Neural-network predictions for known or invented materials (not simulated directly)

1. C15H11FP2O3S (space group P-1): ML-r2SCAN+rVV10 electron effective mass m* 7 m_e